Estimates, from a fitted model

compound | ML-estimated formation enthalpy [eV/atom]
Ce<sub>5</sub>P<sub>3</sub> (cerium phosphide), -1.31
Li<sub>2</sub>H<sub>2</sub>WO<sub>5</sub>, -1.95
Ba<sub>5</sub>In<sub>3</sub>Dy<sub>3</sub>Co<sub>4</sub>Cu<sub>12</sub>, -0.14
BaPO5H3, -2.18
Dy6Ta23, 0.02
EuZrTe<sub>3</sub> (europium zirconium telluride) [Pnma], -1.38
CeLaO<sub>3</sub> (cerium lanthanum oxide), -3.79
W<sub>15</sub>O<sub>19</sub> (tungsten oxide) [P6<sub>3</sub>/m], -1.55
K<sub>3</sub>TiF<sub>7</sub> (potassium titanium fluoride) [P4/mbm], -3.34
BaSrRuO4, -2.39
Pd<sub>3</sub>Ge (palladium germanide), -0.49
Rb<sub>9</sub>Hf<sub>4</sub>Mo<sub>3</sub>C<sub>2</sub>N<sub>17</sub>, -0.80
Ta3.76Sb0.24, -0.07
cesium selenide [Fm-3m], -1.31
magnesium peroxide, -2.08
Sm<sub>3</sub>SbO<sub>7</sub> [Cmcm], -3.23
La<sub>7</sub>Te<sub>10</sub> (lanthanum telluride), -1.77
Bi4S7, -0.30
Ag<sub>2</sub>SeS<sub>4</sub>, -0.04
Mn0.09Zn0.91O [P63mc], -1.82
Ho(NaO)<sub>3</sub>, -2.45
AlNO<sub>4</sub>, -1.44
intermetallic MnNi<sub>5</sub>, -0.12
Ba<sub>3</sub>GeO<sub>5</sub>, -2.84
NiO2, -0.77
Na<sub>4</sub>Cu<sub>4</sub>Br<sub>10</sub>O, -1.02
tantalum tetrafluoride, -3.08
CoCrO<sub>2</sub> (cobalt chromium oxide), -1.76
RbYO<sub>2</sub> (rubidium yttrium oxide) [Fm-3m], -3.03
CeMn2, -0.13
In1.66Ge0.34O3, -1.92
SrLa<sub>2</sub>ZnO<sub>5</sub> (strontium lanthanum zinc oxide), -3.19